Predictions of a model fitted to DFT

formula & space group & case & theory & remark & result \\
\hline
RuPtO4 & Cmmm & temperature: 300 & ML-r2SCAN+rVV10 & - & directionally averaged lattice thermal conductivity κ$_{l}$ at 300 K for a monoisotopic composition (Peierls–Boltzmann equation, r2SCAN) 82 W m-1 K-1 \\
Na$_{2}$PdS$_{12}$Si$_{5}$ & P4/mbm & (100) surface & ML-DFT-r2SCAN & - & valence band maximum below the vacuum level 5.68 eV \\
BaLaO$_{6}$ScZr & R3 & - & ML-DFT-HSE06 & - & estimated energy gap 5.49 eV \\
Ge$_{6}$Ni & R$\bar{3}$m & - & ML-DFT-r2SCAN & - & E$_{form}$ 0.04 eV per atom \\
Au$_{2}$CdSiTe$_{4}$ & I$\bar{4}$2m & cadmium–gold anti-site defect pair, charge: 0 & ML-r2SCAN+rVV10 & - & formation energy of a pair of neighbouring anti-site defects 0.03 eV \\
Al(111) on Sc$_{2}$Si$_{2}$O$_{7}$(110) (thortveitite type) & - & - & ML-r2SCAN+rVV10 & this method failed a lab check & separation work 0.68 J/m^2 \\
AsCa$_{2}$S$_{2}$Sc & I4/mmm & $\mathrm{H_{i}}$, in the growth regime where the defect forms most readily & ML-r2SCAN+rVV10 with HSE06 band edges & further charges may be stable & defect formation energy E^f for a mid-gap Fermi level 1.36 eV \\
Fm-3m BaF2(111) on Pnma SnSe(100) & - & - & ML-r2SCAN+rVV10 & this method failed a lab check & ideal work of separation (W$_{sep}$) 0.30 J/m^2 \\